Estimated by a model fitted to DFT

Q: What does surrogate r2SCAN+rVV10 give for monoclinic CuNbO$_3$ (110) on orthorhombic AlInN$_2$ (010) [wurtzite (10-10)]?
A: The interface separation energy is 1.5 J m⁻².

Task: estimate the surrogate r2SCAN+rVV10 result for rhombohedral Ni$_3$C (01$\bar{1}$2) on hexagonal Na$_3$As (0001) (remark: this method failed a lab check: work of separation).
Answer: interface separation energy 1.77 J m⁻²

Task: estimate the surrogate r2SCAN+rVV10 result for orthorhombic Cu$_2$GeTe$_3$ (101) on B$_{27}$-TiB (101).
Answer: interface separation energy 3.43 J m⁻²

Q: What does surrogate r2SCAN+rVV10 give for P42/mnm MoO2(100) on R-3m Y2C(0001)?
A: The interface separation energy is 3.25 J m⁻².

Task: estimate the surrogate r2SCAN+rVV10 result for the interface between La (001) and orthorhombic perovskite-structured NaTaO$_3$ (001) (remark: this method failed a lab check: a work of adhesion's change between two substrates).
Answer: work of interfacial separation per unit area 1.4 J m⁻²

Task: estimate the surrogate r2SCAN+rVV10 result for hexagonal SrPd$_5$ (10$\bar{1}$0) on NaCl-type ThSe (100).
Answer: interface separation energy 3.23 J m⁻²

Task: estimate the surrogate r2SCAN+rVV10 result for P63/mmc NbSe2(0001) on P63/mmc Ta2GaC(0001).
Answer: interface separation energy 2.41 J m⁻²

Q: What does surrogate r2SCAN+rVV10 give for trigonal Ni$_2$In$_3$ (0001) on antifluorite Rh$_2$P (111)?
A: The interface separation energy is 2.25 J m⁻².

Task: estimate the surrogate r2SCAN+rVV10 result for Chevrel-phase Mo$_3$Te$_4$ (01$\bar{1}$2) on cubic BN (110) (remark: this method failed a lab check: work of separation).
Answer: interface separation energy 0.28 J m⁻²

Q: What does surrogate r2SCAN+rVV10 give for R-3c Ni3C(10-14) on Fm-3m Au(110)?
A: The interface separation energy is 3.29 J m⁻².

Q: What does surrogate r2SCAN+rVV10 give for cubic LuMg (100) on orthorhombic ZnSiN$_2$ (010) (remark: this method failed a lab check: work of separation)?
A: The interface separation energy is 3.64 J m⁻².

Q: What does surrogate r2SCAN+rVV10 give for the interface between Li (110) and CrB-structured VB (111) (remark: this method has passed no lab check, and failed one on pairs that react)?
A: The work of interfacial separation per unit area is 2.18 J m⁻².

Q: What does surrogate r2SCAN+rVV10 give for cubic Laves phase YNi$_2$ (100) on orthorhombic ScGe (001)?
A: The interface separation energy is 2.64 J m⁻².

Q: What does surrogate r2SCAN+rVV10 give for hexagonal WC (11$\bar{2}$0) on L12 ThRh$_3$ (100)?
A: The interface separation energy is 5.06 J m⁻².

Q: What does surrogate r2SCAN+rVV10 give for the interface between Ni (111) and Si-ended FeSi-structured CoSi (111) (remark: this method has passed no lab check, and failed one on pairs that react)?
A: The work of interfacial separation per unit area is 4.24 J m⁻².

Q: What does surrogate r2SCAN+rVV10 give for I41/amd YVO4(100) on Fm-3m KBr(110)?
A: The interface separation energy is 0.68 J m⁻².